These calculated values have been blurred a little, so none is exact

Calculations on a single Zr atom replacing Al as a nearest neighbour of Ti occupying one Al site in α-Al2O3 [R-3c] with approximate HSE06 yield an association energy for Ti_Al(0) + Zr_Al(0) → Ti_Al–Zr_Al(0) of 1.5 eV.
Calculations on F at an O site paired with a N atom at an interstitial site in monoclinic HfO2 with approximate HSE06 (remark: F_O–N_i(-2) can rearrange into a lower defect; F_O–N_i can rearrange into a lower defect; N_i(-3) can rearrange into a lower defect; the host may rearrange around N_i(-3); N_i can rearrange into a lower defect) yield an association energy for F_O(+1) + N_i(-3) → F_O–N_i(-2) of 1.52 eV.
With approximate HSE06, we obtain for F occupying one O site with Mg occupying one Zn site as its nearest neighbour in crystalline InGaZnO4, with Ga and Zn ordered in rows a binding energy (Fermi level at the conduction band's bottom) of 0.4 eV.
Calculations on Mg on Ga's site next to Mg on Ga's site in zinc-blende GaAs with approximate HSE06 yield a binding energy (positive if they attract) (Fermi level at the conduction band's bottom) of -0.22 eV.
Calculations on a complex of zirconium in place of one lanthanum atom and a vacancy on the lanthanum site in hexagonal La2O3 [P-3m1] with approximate HSE06 (remark: the host may rearrange around Zr_La–v_La(-4); Zr_La–v_La(-4) may not be converged) yield a pair binding energy (Zr_La(-1) + v_La(-3) → Zr_La–v_La(-4)) of -0.36 eV.
Calculations on tungsten at a hafnium site next to an oxygen vacancy in HfZrO4 [Pc] (an ordered alloy) with approximate HSE06 yield a pair binding energy at total charge +4 of -0.3 eV.
With approximate HSE06, we obtain for a V_O vacancy next to a H_i interstitial in wurtzite ZnO a fixed-charge binding energy (q = +3) of -0.42 eV.
With approximate HSE06, we obtain for the B-on-Si substitution with substitutional Ga on the Si site as its nearest neighbour in zinc-blende SiGe (an ordered alloy) (remark: B_Si–Ga_Si(-2) can rearrange into a lower defect; B_Si(-1) can rearrange into a lower defect) a binding energy evaluated at mid-gap of -0.08 eV.
Calculations on Ge on In's site next to Ti on In's site in bixbyite In2O3 with approximate HSE06 yield a E_B (neutral) of -0.11 eV.
With approximate HSE06, we obtain for a nearest-neighbor pair of a hydrogen atom at an interstitial site and hafnium in place of one germanium atom in quartz-type GeO2 a pair binding energy for a Fermi level at mid-gap of 0.2 eV.
With approximate HSE06, we obtain for the N_Se-N_Se complex in zinc-blende ZnSe [F-43m] a binding energy when E_F lies at mid-gap of -0.83 eV.
With approximate HSE06, we obtain for an empty Ga lattice site immediately neighbouring substitutional N on the P site in zinc-blende GaP [F-43m] (remark: N_P–v_Ga can rearrange into a lower defect; v_Ga can rearrange into a lower defect) an energy released by the reaction N_P(0) + v_Ga(-1) → N_P–v_Ga(-1) of 0.22 eV.
Calculations on a nearest-neighbor pair of a gallium atom at an interstitial site and a N_O substitution in β-Ga2O3 with approximate HSE06 yield a reaction energy gain for N_O(-1) + Ga_i(+1) → N_O–Ga_i(0) of 0.67 eV.
Calculations on a zirconium atom occupying an aluminum site beside substitutional zinc on the aluminum sublattice in w-AlN with approximate HSE06 yield a binding energy when E_F lies at the conduction band's bottom of -0.46 eV.
Calculations on Au at a Si site paired with a Fe atom at an interstitial site in diamond cubic Si [Fd-3m] with approximate HSE06 yield a binding energy (positive if they attract) (Au_Si(0) + Fe_i(+1) → Au_Si–Fe_i(+1)) of 0.92 eV.
With approximate HSE06, we obtain for a single B atom replacing C paired with B at a site normally held by C at nearest-neighbour distance in 4H-SiC a fixed-charge binding energy (q = -2) of -0.66 eV.
Calculations on the nearest-neighbour configuration of an empty Ga lattice site and Ca occupying one Ga site in wurtzite GaN [P63mc] with approximate HSE06 (remark: the host may rearrange around Ca_Ga–v_Ga(0); Ca_Ga–v_Ga can rearrange into a lower defect) yield a binding energy (positive if they attract) (between neutral defects) of 2.29 eV.
With approximate HSE06, we obtain for a nearest-neighbor pair of substitutional Y on the Ca sublattice and an O atom occupying a F site in fluorite CaF2 (remark: the host may rearrange around O_F–Y_Ca(+2); the host may rearrange around O_F(+1)) a complex binding energy, O_F(+1) + Y_Ca(+1) → O_F–Y_Ca(+2) of -0.76 eV.
Calculations on an extra H atom between lattice sites and a single O vacancy side by side in cubic Sc2O3 [Ia-3] with approximate HSE06 (remark: the atom fills the vacancy) yield an energy gain upon v_O(+2) + H_i(-1) → v_O–H_i(+1) of 2.62 eV.